{"formula": "SbNi₂Pt₂", "sg": "I4/mmm", "case": "neutral nickel vacancy (V_Ni), Ni-rich regime", "xc": "ML-r2SCAN", "formation energy [eV]": 0.1}
{"formula": "VGa₃", "sg": "Pm3̄m", "case": "neutral gallium vacancy (Vac_Ga), Ga-rich regime", "xc": "ML-r2SCAN", "formation energy [eV]": 0.1}
{"formula": "DyAuGa", "sg": "P63/mmc", "case": "neutral Dy vacancy, Dy-rich", "xc": "ML-r2SCAN", "formation energy [eV]": 3.1}
{"formula": "magnesium zirconate", "sg": "R3̄c", "case": "neutral oxygen vacancy (V_O), O-rich regime", "xc": "ML-r2SCAN", "formation energy [eV]": 7.0}